Values estimated by a neural network for materials that may not exist (not calculations):

formula & space group & method & estimated min. direct gap [eV] \\
\hline
MgF2 & P-6m2 & ML-DFT (r2SCAN) & 7.6 \\
Ba4SnCuGa6Se10S6 & Pm & ML-hybrid DFT (HSE06) & 1.2 \\
Ca3AlN3 & Cmcm & ML-DFT (r2SCAN) & 1.2 \\
monoclinic MgB$_6$Mo$_2$O$_8$ & P2$_1$/m, No. 11 & ML-DFT (r2SCAN) & 1.6 \\